Properties predicted by machine learning

Formula  Space group  System  Method  Defect formation energy without geometry optimisation [eV]
MgPd2  Pnma  neutral Mg vacancy, Mg-rich  ML-DFT-r2SCAN  3.14
LaCoSb3  I4mm, #107  V_Sb[0] defect, Sb-rich  ML-DFT-r2SCAN  1.22